# Surrogate-model predictions

AuZn in contact with F-terminated diamond (111) was studied in ML-r²SCAN, where its areal energy density of the interface equals -4.93 J m-2.
VAu2 on H-terminated diamond(001) was studied in ML-r²SCAN, where its areal energy density of the interface equals 1.12 J m-2.
Within ML-r²SCAN, C49-TiSi2 in contact with Ga2AsSb (110) is found to have an areal energy density of the interface of 1.01 J m-2.
Within ML-r²SCAN, Ta in contact with AlAs (110) is found to have an areal energy density of the interface of 0.80 J m-2.
MoIr in contact with InGaAs2 (001) was studied in ML-r²SCAN, where its areal energy density of the interface equals 1.28 J m-2.
Within ML-r²SCAN, Zr3Ga2 on GaN(0001) is found to have an areal energy density of the interface of -0.23 J m-2.
Pt3Ga in contact with ZnO (000-1) was studied in ML-r²SCAN, where its areal energy density of the interface equals 1.14 J m-2.
Within ML-r²SCAN, VNi2 in contact with c-BN (001) is found to have an areal energy density of the interface of 3.74 J m-2.
Within ML-r²SCAN, Nb3In in contact with GaN (000-1) is found to have an areal energy density of the interface of 0.27 J m-2.
Within ML-r²SCAN, PdTe2 in contact with AlN (10-10) is found to have an areal energy density of the interface of 2.05 J m-2.
Within ML-r²SCAN, YNi3 on SiGe(110) is found to have an areal energy density of the interface of -0.37 J m-2.
Zr3Cu4Si2 in contact with CdZnTe2 (001) was studied in ML-r²SCAN, where its areal energy density of the interface equals 0.46 J m-2.